Estimates, from a fitted model

For each compound: ML-estimated Young's modulus E [GPa]; ML-estimated volume per atom [Å³]; ML-estimated compression modulus [GPa]
manganese cobalt boride (Mn$_{2}$CoB$_{2}$) 317 9.0 200
LaHo2NbS7 95 21 74
As$_{2}$BaCo$_{0.36}$Ni$_{1.64}$ 84 19.9 69
Ta$_{0.2}$CV$_{0.8}$ 472 9.6 300
Al$_{2.328}$Ge$_{0.684}$Ni$_{1.1928}$Mo$_{0.7952}$ 213 14.3 150
yttrium silver germanide (YAgGe) 138 20 90
NiBr$_{0.02}$I$_{1.98}$ 28.0 30 19
barium magnesium gallium silicide (Ba$_{3}$Mg$_{4}$Ga$_{6}$Si$_{8}$) 93 22 58
Ni$_{4}$Sb$_{7.22}$Sn$_{4.78}$ 108 23 80
Nb-Cu compound NbCu$_{2}$ 202 13.7 170
K$_{2}$CoSiO$_{4}$ 67 15.1 64
Ti-Zr compound Ti$_{0.44}$Zr$_{0.56}$ 96 21 90
EuGaC 116 19.0 68
iron chromium carbide (FeCrC$_{2}$) 344 8.7 250
GeCoMo2 249 13.8 230
Ti$_{2}$V$_{2}$C$_{3}$S 359 10.7 220
Ti6AlGa4Si 191 15.9 120
tantalum vanadium carbide (Ta$_{0.86}$V$_{0.14}$C) 515 10.8 340
barium copper iridium oxide (Ba$_{3}$CuIrO$_{6}$) 107 15.7 100
Ni(RuB)$_{2}$ 312 9.9 290
Rh0.4Pt5.6 170 15.0 280
AsV$_{2}$ 204 14.1 160
Ti-Ni compound TiNi$_{5}$ 239 11.6 200
V-Fe compound V$_{0.74}$Fe$_{0.26}$ 248 12.9 200
Cu-Fe compound Cu$_{0.92}$Fe$_{0.08}$ 140 11.9 140
Ag$_{2}$Se$_{0.01}$S$_{0.99}$ 32.4 18.8 66
Sc-Nb compound ScNb 93 21 90
tin iron germanide (SnFe$_{3}$Ge$_{2}$) 164 15.1 120
cubic titanium zirconium carbide (Ti$_{0.86}$Zr$_{0.14}$C) (Fm$\bar{3}$m) 441 10.9 240
SrAlPd2 74 21 66
CaGaBS4 60 21 45
TaNiPC 292 11.6 240